# Surrogate-model predictions for real and hypothetical materials

GaAs0.3125Sb0.6875/Cd0.4375Mg0.5625S0.5Se0.5 on Zn0.375Cd0.625Se(001) / ML-HSE06 + spin-orbit coupling (remark: this method failed a lab check) / valence band offset ΔE_v (positive if lower in Cd0.4375Mg0.5625S0.5Se0.5) 2.1 eV
GaSb0.4375As0.5625/In0.5625Al0.25Ga0.1875As0.8125P0.1875 heterostructure, pseudomorphic on InP(001) / ML-HSE06 + spin-orbit coupling (remark: this method failed a lab check) / valence band offset ΔE_v (positive if lower in In0.5625Al0.25Ga0.1875As0.8125P0.1875) 0.6 eV
In0.1875Ga0.8125As0.625Sb0.375/In0.9375Ga0.0625As0.3125P0.6875 on InP(110) / ML-HSE06 + spin-orbit coupling (remark: this method failed a lab check) / valence band offset ΔE_v (positive if lower in In0.9375Ga0.0625As0.3125P0.6875) 0.6 eV
Cd0.4375Zn0.5625S/GaP0.0625As0.9375 heterostructure, pseudomorphic on Si0.34375Ge0.65625(001) / ML-HSE06 + spin-orbit coupling (remark: this method failed a lab check) / valence band offset ΔE_v (positive if lower in GaAs0.9375P0.0625) -1.5 eV
In0.5Al0.5As/Al0.6875Ga0.3125As0.5625Sb0.4375 on InP(001) / ML-HSE06 + spin-orbit coupling (remark: this method failed a lab check) / valence band offset ΔE_v (positive if lower in Al0.6875Ga0.3125As0.5625Sb0.4375) -0.4 eV
GaAs/Ge0.53125Si0.46875 heterostructure, pseudomorphic on Ge(110) / ML-HSE06 + spin-orbit coupling (remark: this method failed a lab check) / valence band offset ΔE_v (positive if lower in Si0.46875Ge0.53125) -0.3 eV
In0.75Ga0.25As0.625P0.375/AlP on AlSb(001) / ML-HSE06 + spin-orbit coupling (remark: this method failed a lab check) / valence band offset ΔE_v (positive if lower in AlP) 0.3 eV
AlSb0.75As0.25/Ga0.375Al0.625As heterostructure, pseudomorphic on GaAs(110) / ML-HSE06 + spin-orbit coupling (remark: this method failed a lab check) / valence band offset ΔE_v (positive if lower in Al0.625Ga0.375As) 0.9 eV
Mg0.625Hg0.375Se/GaSb0.1875As0.8125 heterostructure, pseudomorphic on GaAs(001) / ML-HSE06 + spin-orbit coupling (remark: this method failed a lab check) / valence band offset ΔE_v (positive if lower in GaAs0.8125Sb0.1875) -1.1 eV
InSb0.4375P0.5625/Cd0.5625Mg0.4375S0.5Se0.5 heterostructure, pseudomorphic on ZnTe(001) / ML-HSE06 + spin-orbit coupling (remark: this method failed a lab check) / valence band offset ΔE_v (positive if lower in Cd0.5625Mg0.4375S0.5Se0.5) 1.6 eV
Al0.3125In0.6875P/ZnTe0.5625Se0.4375 heterostructure, pseudomorphic on GaAs(110) / ML-HSE06 + spin-orbit coupling (remark: this method failed a lab check) / valence band offset ΔE_v (positive if lower in ZnSe0.4375Te0.5625) -0.4 eV
In0.1875Ga0.8125As0.1875Sb0.8125/Ga0.25In0.75As heterostructure, pseudomorphic on GaSb(001) / ML-HSE06 + spin-orbit coupling (remark: this method failed a lab check) / valence band offset ΔE_v (positive if lower in In0.75Ga0.25As) 0.4 eV
Al0.5625Ga0.4375As0.9375Sb0.0625/Hg0.25Cd0.75S0.4375Se0.5625 heterostructure, pseudomorphic on InP(110) / ML-HSE06 + spin-orbit coupling (remark: this method failed a lab check) / valence band offset ΔE_v (positive if lower in Hg0.25Cd0.75S0.4375Se0.5625) 0.7 eV
In0.625Al0.0625Ga0.3125P/Mg0.875Hg0.125S heterostructure, pseudomorphic on Si0.25Ge0.75(001) / ML-HSE06 + spin-orbit coupling (remark: this method failed a lab check) / valence band offset ΔE_v (positive if lower in Hg0.125Mg0.875S) 1.6 eV
In0.5Ga0.5As0.0625Sb0.9375/GaSb on InAs(110) / ML-HSE06 + spin-orbit coupling (remark: this method failed a lab check) / valence band offset ΔE_v (positive if lower in GaSb) 0.1 eV
In0.125Ga0.875As0.6875P0.3125/AlSb0.25P0.75 heterostructure, pseudomorphic on GaAs(001) / ML-HSE06 + spin-orbit coupling (remark: this method failed a lab check) / valence band offset ΔE_v (positive if lower in AlP0.75Sb0.25) 0.2 eV
Ga0.875Al0.125Sb/In0.8125Al0.1875As0.625P0.375 heterostructure, pseudomorphic on GaAs(001) / ML-HSE06 + spin-orbit coupling (remark: this method failed a lab check) / valence band offset ΔE_v (positive if lower in In0.8125Al0.1875As0.625P0.375) 1.1 eV
In0.1875Al0.125Ga0.6875As/Zn0.9375Mg0.0625S0.125Se0.875 on Al0.75Ga0.25As(110) / ML-HSE06 + spin-orbit coupling (remark: this method failed a lab check) / valence band offset ΔE_v (positive if lower in Zn0.9375Mg0.0625S0.125Se0.875) 1.1 eV
Ga0.1875Al0.8125Sb/In0.875Ga0.125As0.3125P0.6875 heterostructure, pseudomorphic on InAs0.6875P0.3125(001) / ML-HSE06 + spin-orbit coupling (remark: this method failed a lab check) / valence band offset ΔE_v (positive if lower in In0.875Ga0.125As0.3125P0.6875) 0.5 eV
Mg0.9375Cd0.0625Se/Al0.3125In0.6875As heterostructure, pseudomorphic on InP(001) / ML-HSE06 + spin-orbit coupling (remark: this method failed a lab check) / valence band offset ΔE_v (positive if lower in In0.6875Al0.3125As) -1.6 eV
AlP0.6875As0.3125/InAs heterostructure, pseudomorphic on Ge(110) / ML-HSE06 + spin-orbit coupling (remark: this method failed a lab check) / valence band offset ΔE_v (positive if lower in InAs) -1.2 eV
Ga0.1875In0.8125As/Zn0.375Cd0.0625Mg0.5625S0.4375Se0.5625 heterostructure, pseudomorphic on InP0.9375Sb0.0625(110) / ML-HSE06 + spin-orbit coupling (remark: this method failed a lab check) / valence band offset ΔE_v (positive if lower in Zn0.375Cd0.0625Mg0.5625S0.4375Se0.5625) 1.5 eV
InP0.0625As0.9375/GaSb0.5625P0.4375 heterostructure, pseudomorphic on InP(001) / ML-HSE06 + spin-orbit coupling (remark: this method failed a lab check) / valence band offset ΔE_v (positive if lower in GaP0.4375Sb0.5625) -0.2 eV
ZnTe/InP0.75As0.25 heterostructure, pseudomorphic on GaSb(001) / ML-HSE06 + spin-orbit coupling (remark: this method failed a lab check) / valence band offset ΔE_v (positive if lower in InAs0.25P0.75) 0.1 eV